ML-r2SCAN meta-GGA gives Tm3Mg9Mn3CoAu6 (space group P-6c2) an ε_1 at 633 nm of -10.2.
ML-r2SCAN meta-GGA predicts that Ag4Mg2YZn (space group R-3m, No. 166) has an ε_1 at 633 nm of -11.7.
ML-r2SCAN meta-GGA predicts that Co3Ga4La2O (space group P-4m2, No. 115) has an ε_1 at 633 nm of -2.1.
ML-r2SCAN meta-GGA gives Ga9Ir35Ni2Sr10 (space group P-4m2, No. 115) an ε_1 at 633 nm of -4.6.
ML-r2SCAN meta-GGA gives Ac3La8Po12Tl (space group P-3m1, No. 164) an ε_1 at 633 nm of 5.6.
ML-r2SCAN meta-GGA predicts that MgPSr (space group Pnma, No. 62) has an ε_1 at 633 nm of 7.0.
ML-r2SCAN+rVV10 gives Cd4SSb2Te (space group P6mm, No. 183) an ε_1 at 633 nm of 11.6.
ML-r2SCAN meta-GGA gives GaNbNi (space group P-62m, No. 189) an ε_1 at 633 nm of 8.0.